Machine-learning estimates, not calculations

We ran ML-r2SCAN+rVV10 on an Ag<sub>2</sub>O(100)/YPtSb(110) stack and found that its W<sub>sep</sub> is 2.9 J m-2.
We ran ML-r2SCAN+rVV10 on Cmcm Hf3AlN(001) on P63/mmc Re(10-10) and found that its W<sub>sep</sub> is 4.4 J m-2.
When Pnma SrCaGe(101) on Fm-3m Ar(111) is calculated with ML-r2SCAN+rVV10, the W<sub>sep</sub> is 0.1 J m-2.
When I4mm Pb2ZrTiO6(110) [perovskite (100)] on R-3m KTbS2(10-14) is calculated with ML-r2SCAN+rVV10, the W<sub>sep</sub> is 1.4 J m-2.
When a FeNi<sub>3</sub>(111)/YCu<sub>5</sub>(11-21) stack is calculated with ML-r2SCAN+rVV10, the W<sub>sep</sub> is 3.6 J m-2.
When a HoS(100)/HfSe<sub>2</sub>(0001) stack is calculated with ML-r2SCAN+rVV10 (remark: this method failed a lab check: work of separation), the W<sub>sep</sub> is 0.8 J m-2.
When the Ce(001)/LiNbO<sub>3</sub>(11−20) interface is calculated with ML-r2SCAN+rVV10 (remark: this method failed a lab check: a work of adhesion's change between two substrates), the W<sub>sep</sub> is 2.1 J m-2.
We ran ML-r2SCAN+rVV10 on a Rh(111)/Fe<sub>3</sub>Al<sub>2</sub>Si<sub>4</sub>(001) stack and found that its W<sub>sep</sub> is 5.1 J m-2.
When Fm-3m PaAs(100) on P-3m1 MgBe2N2(10-11) is calculated with ML-r2SCAN+rVV10 (remark: this method failed a lab check: work of separation), the W<sub>sep</sub> is 0.6 J m-2.
We ran ML-r2SCAN+rVV10 on an YB<sub>2</sub>(10-10)/MoP(10-10) stack and found that its W<sub>sep</sub> is 3.6 J m-2.
When a Xe(110)/BaSiO<sub>3</sub>(001) stack is calculated with ML-r2SCAN+rVV10, the W<sub>sep</sub> is 0.2 J m-2.
We ran ML-r2SCAN+rVV10 on P6/mmm LaZn5(11-21) on Fm-3m Ni(100) and found that its W<sub>sep</sub> is 3.6 J m-2.
When a LaSn<sub>3</sub>(100)/Pd<sub>2</sub>Si(10-10) stack is calculated with ML-r2SCAN+rVV10, the W<sub>sep</sub> is 2.6 J m-2.
When the Sc(0001)/V-terminated V<sub>3</sub>Si(001) interface is calculated with ML-r2SCAN+rVV10 (remark: this method has passed no lab check, and failed one on pairs that react), the W<sub>sep</sub> is 3.5 J m-2.
We ran ML-r2SCAN+rVV10 on the tetragonal Nb₃Si₂(100)/cubic Rb₂PtCl₆(100) interface (remark: this method failed a lab check: work of separation) and found that its W<sub>sep</sub> is 1.8 J m-2.
We ran ML-r2SCAN+rVV10 on a ZrB<sub>2</sub>(10-11)/ZrCoBi(110) stack (remark: this method failed a lab check: work of separation) and found that its W<sub>sep</sub> is 2.9 J m-2.